# Properties predicted by machine learning for known or invented materials (not calculations)

ML-r²SCAN+rVV10 with HSE06 band edges gives hexagonal BeO (112̄0) deposited on γ-Mg₂GeO₄ (111) a valence offset (film less substrate) of -0.22 eV.

ML-r²SCAN+rVV10 with HSE06 band edges gives monoclinic La₂SiO₅ (100) deposited on orthorhombic AlGaN₂ (100) [wurtzite (11-20)], fit 2 a valence offset (film less substrate) of -1.54 eV.

ML-PBEsol gives Ta4OsC3 (P63/mmc) a resistivity at 300 K of 40.8 μΩ cm.

ML-r2SCAN gives ZrTi₂Nb₂Si₂Te₂C (Imm2, orthorhombic) an energy of formation of -0.79 eV per atom.